Predictions of a model fitted to DFT for real and hypothetical materials:

[ML-RPBE] tetragonal Mn7Sn intermetallic in I4/mmm, no. 139, (001) slab: adsorption energy of H by RPBE = -0.4 eV